# Machine-learning estimates for materials that may not exist

F-43m ZnS(111)B on P63/mmc MoTe2(0001), fit 2 by ML-r²SCAN+rVV10 with HSE06 band edges => Ec(ZnS) - Ec(MoTe2) 1.87 eV
cubic sodium chloride (100) on chromium diselenide (100) [Pa-3] by ML-r²SCAN+rVV10 with HSE06 band edges => Ec(NaCl) - Ec(CrSe2) 3.11 eV
P-3m1 SrMg2As2(0001) on P-3m1 ZrSe2(0001) by ML-r²SCAN+rVV10 with HSE06 band edges => Ec(SrMg2As2) - Ec(ZrSe2) 1.49 eV
orthorhombic Li2PdO2(001) on cubic germanium(110) by ML-r²SCAN+rVV10 with HSE06 band edges => Ec(Li2PdO2) - Ec(Ge) 1.02 eV
aragonite-type lanthanum borate (101) on rhombohedral barium hexafluoronickelate(IV) (11-20) by ML-r²SCAN+rVV10 with HSE06 band edges => Ec(LaBO3) - Ec(BaNiF6) 5.04 eV
β-SiB3(010) on rhombohedral RbLuO2(0001) by ML-r²SCAN+rVV10 with HSE06 band edges => Ec(SiB3) - Ec(RbLuO2) -3.76 eV
cubic sodium bromide (100) on anti-Ruddlesden-Popper Ba4Bi2O(001) by ML-r²SCAN+rVV10 with HSE06 band edges => Ec(NaBr) - Ec(Ba4Bi2O) 0.98 eV
tetragonal scandium phosphate (110) on cubic potassium bromide (100) by ML-r²SCAN+rVV10 with HSE06 band edges => Ec(ScPO4) - Ec(KBr) -0.63 eV
cubic beryllium sulfide (111)B on cubic gallium arsenide (110) by ML-r²SCAN+rVV10 with HSE06 band edges => Ec(BeS) - Ec(GaAs) 1.03 eV
Fm-3m LiBr(110) on Pca21 ZrO2(100) by ML-r²SCAN+rVV10 with HSE06 band edges => Ec(LiBr) - Ec(ZrO2) 1.67 eV
C2/c BiVO4(010) on I-4 Cu2ZnSnS4(100) by ML-r²SCAN+rVV10 with HSE06 band edges => Ec(BiVO4) - Ec(Cu2ZnSnS4) -0.18 eV
cubic iron disulfide (100) on HfSiTe4(010) [Cmc2_1] by ML-r²SCAN+rVV10 with HSE06 band edges => Ec(FeS2) - Ec(HfSiTe4) 0.15 eV
C2/c Nb2O5(001) on I-4 BAsO4(100) by ML-r²SCAN+rVV10 with HSE06 band edges => Ec(Nb2O5) - Ec(BAsO4) -1.06 eV
perovskite gadolinium orthogallate (001) on orthorhombic magnesium heptaboride (010) by ML-r²SCAN+rVV10 with HSE06 band edges (remark: 4f levels left out) => Ec(GdGaO3) - Ec(MgB7) 0.52 eV
rhombohedral strontium cyanamide (11-20) on monoclinic InGa3N4(010) [wurtzite (11-20)] by ML-r²SCAN+rVV10 with HSE06 band edges => Ec(SrCN2) - Ec(InGa3N4) 1.58 eV
I4/mmm Na4OI2(001) on Pm-3m KMgH3(100) by ML-r²SCAN+rVV10 with HSE06 band edges => Ec(Na4OI2) - Ec(KMgH3) -0.52 eV
orthorhombic strontium hydride (001) on monoclinic boron carbide (010) by ML-r²SCAN+rVV10 with HSE06 band edges => Ec(SrH2) - Ec(B4C) -0.70 eV
Fd-3m ZnGa2O4(100) on P-43n Ag3PO4(110) by ML-r²SCAN+rVV10 with HSE06 band edges => Ec(ZnGa2O4) - Ec(Ag3PO4) 1.03 eV
P4/nmm CaHCl(001) on P63mc CdS(10-10) by ML-r²SCAN+rVV10 with HSE06 band edges => Ec(CaHCl) - Ec(CdS) 2.21 eV
CaFe2O4-type strontium yttrium oxide (001) on 4H silicon carbide (11-20) by ML-r²SCAN+rVV10 with HSE06 band edges => Ec(SrY2O4) - Ec(SiC) -0.32 eV
tetragonal krypton difluoride (112) on tetragonal Ba4Sb2O(001) by ML-r²SCAN+rVV10 with HSE06 band edges => Ec(KrF2) - Ec(Ba4Sb2O) 0.30 eV
trigonal GST(0001) on trigonal tellurium(10-10) by ML-r²SCAN+rVV10 with HSE06 band edges => Ec(Ge2Sb2Te5) - Ec(Te) -0.10 eV
cubic cadmium telluride (110) on perovskite gadolinium scandate (001) by ML-r²SCAN+rVV10 with HSE06 band edges (remark: 4f levels left out) => Ec(CdTe) - Ec(GdScO3) -3.30 eV
orthorhombic calcium hydride (001) on monoclinic tantalum oxynitride (100) by ML-r²SCAN+rVV10 with HSE06 band edges => Ec(CaH2) - Ec(TaON) 1.84 eV